Machine-learning estimates, not calculations

When a nearest-neighbor pair of a Li interstitial and Cu on the C site in 4H-SiC is calculated with ML-predicted HSE06, the neutral-state association energy is 3.24 eV.
We ran estimated HSE06 on the B_Hf-Sn_Hf pair in monoclinic HfO2 and found that its binding energy (positive if they attract) (between neutral defects) is 0.25 eV.